Surrogate-model predictions for possibly hypothetical materials:

According to ML-r2SCAN meta-GGA, TiV5Cu2Mo4Pt4 (C2/m) has an E_form of -0.35 eV per atom. According to ML-r²SCAN+rVV10, In18Te46S24Se12 glass (remark: a learned potential made the glass) has a formation energy of -0.18 eV per atom. At the ML model of the study of adsorption in HSE06 (starting from r²SCAN's structures) level, the PTe5(010) surface (Cmcm) shows an adsorption energy E_ads of O at the HSE06 level of 1.90 eV. According to ML-r²SCAN+rVV10, 37.8Al2O3–19.7B2O3–34.6SiO2–7.9CaO glass (mol%) (remark: a learned potential made the glass) has a mass density ρ_m of 2.57 g cm⁻³.